Machine-learning estimates, not calculations

According to ML-r2SCAN+rVV10, Ca(111) on B-terminated Ta2B(001) (remark: this method has passed no lab check, and failed one on pairs that react) has a work of interfacial separation per unit area of 2.46 J/m^2.
According to ML-r2SCAN+rVV10, Rb2HgO2(101) on a ThCu2P2(10-11) substrate has an interface separation energy of 1.53 J/m^2.
At the ML-r2SCAN+rVV10 level, Rh(111) on a NbTe4(100) substrate shows an interface separation energy of 1.74 J/m^2.
According to ML-r2SCAN+rVV10, PtAl(111) on a Ti(10-11) substrate has an interface separation energy of 4.74 J/m^2.
According to ML-r2SCAN+rVV10, LaZn(111) on a PdSb2(111) substrate has an interface separation energy of 2.91 J/m^2.
At the ML-r2SCAN+rVV10 level, La(001) on V2C(111) (ζ-Fe2N structure) (remark: this method has passed no lab check, and failed one on pairs that react) shows a work of interfacial separation per unit area of 2.86 J/m^2.
According to ML-r2SCAN+rVV10, Pt(001) on diamond-type C(001) (remark: this method failed its lab check) has a work of interfacial separation per unit area of 3.65 J/m^2.
According to ML-r2SCAN+rVV10, Os(0001) on NbSi2(0001) (remark: this method has passed no lab check, and failed one on pairs that react) has a work of interfacial separation per unit area of 4.68 J/m^2.
According to ML-r2SCAN+rVV10, hexagonal GaN(11-20) on a MgGeP2(100) substrate has an interface separation energy of 1.27 J/m^2.
According to ML-r2SCAN+rVV10, Pd13Te3(100) on a CoAl(100) substrate has an interface separation energy of 4.27 J/m^2.
At the ML-r2SCAN+rVV10 level, HfW2(100) on a NdPt2(100) substrate shows an interface separation energy of 5.2 J/m^2.
At the ML-r2SCAN+rVV10 level, YB12(110) on a TaSi2(10-10) substrate shows an interface separation energy of 3.58 J/m^2.
At the ML-r2SCAN+rVV10 level, V3Sn(110) on a trigonal SiO2(10-10) substrate (remark: this method failed a lab check: work of separation) shows an interface separation energy of 3.35 J/m^2.
At the ML-r2SCAN+rVV10 level, PtGe2(010) on a Sr3Sn2O7(100) substrate (remark: this method failed a lab check: work of separation) shows an interface separation energy of 0.85 J/m^2.
According to ML-r2SCAN+rVV10, Y5Si3(0001) on a Mg2Sn(111) substrate (remark: this method failed a lab check: work of separation) has an interface separation energy of 2.14 J/m^2.
According to ML-r2SCAN+rVV10, PtGe(001) on a PbSe(100) substrate (remark: this method failed a lab check: work of separation) has an interface separation energy of 0.77 J/m^2.
According to ML-r2SCAN+rVV10, Nb2B3(010) on a rhombohedral BaTiO3(11-20) substrate (remark: this method failed a lab check: work of separation) has an interface separation energy of 2.04 J/m^2.
According to ML-r2SCAN+rVV10, Y2C(0001) on a Li(110) substrate has an interface separation energy of 1.3 J/m^2.
At the ML-r2SCAN+rVV10 level, trigonal La2O3(0001) on a RbDyS2(0001) substrate shows an interface separation energy of 0.21 J/m^2.
At the ML-r2SCAN+rVV10 level, Sb(0001) on MoN(0001) (remark: this method has passed no lab check, and failed one on pairs that react) shows a work of interfacial separation per unit area of 0.71 J/m^2.
According to ML-r2SCAN+rVV10, Ho(10-10) on a Li2CeP2(0001) substrate (remark: this method failed a lab check: work of separation) has an interface separation energy of 1.64 J/m^2.
According to ML-r2SCAN+rVV10, cubic SrZrO3(100) on a BaZrO3(100) substrate has an interface separation energy of 2.77 J/m^2.
At the ML-r2SCAN+rVV10 level, Ti2AlC(0001) on a KDyS2(0001) substrate (remark: this method failed a lab check: work of separation) shows an interface separation energy of 0.38 J/m^2.
According to ML-r2SCAN+rVV10, HoHg(110) on a hexagonal CdSe(11-20) substrate (remark: this method failed a lab check: work of separation) has an interface separation energy of 1.44 J/m^2.
According to ML-r2SCAN+rVV10, LiTl(111) on a PtCoO2(0001) substrate has an interface separation energy of 3.84 J/m^2.
According to ML-r2SCAN+rVV10, P63/mmc Sm(0001) on Im-3m W(110) has an interface separation energy of 3.49 J/m^2.
At the ML-r2SCAN+rVV10 level, monoclinic MoTe2(001) on a Sm(0001) substrate shows an interface separation energy of 1.93 J/m^2.
At the ML-r2SCAN+rVV10 level, body-centered cubic W(111) on a Pt2Te3(0001) substrate shows an interface separation energy of 2.04 J/m^2.
According to ML-r2SCAN+rVV10, Sn(100) on corundum-type Ga2O3(0001) (remark: this method failed a lab check: a work of adhesion's change between two substrates) has a work of interfacial separation per unit area of 0.8 J/m^2.
At the ML-r2SCAN+rVV10 level, CoGa(110) on a LaVO4(010) substrate (remark: this method failed a lab check: work of separation) shows an interface separation energy of 0.66 J/m^2.
At the ML-r2SCAN+rVV10 level, Fd-3m Fe3O4(100) on Pm-3m Ti3InN(100) shows an interface separation energy of 4.12 J/m^2.
At the ML-r2SCAN+rVV10 level, NiAl(110) on SnO2(110) (remark: this method failed a lab check: a work of adhesion's change between two substrates) shows a work of interfacial separation per unit area of 1.76 J/m^2.